Properties predicted by machine learning (not simulated directly)

With ML-HSE06 hybrid DFT, we obtain for amorphous As13Ga15Te41Se31 (remark: a learned potential made the glass) an estimated bandgap without tail states of 1.49 eV.
With ML-r2SCAN meta-GGA, we obtain for a neutral Zn vacancy in Ho7Al2Zn7In7Mo in P63/mmc (Zn-rich) a formation enthalpy of 1.10 eV.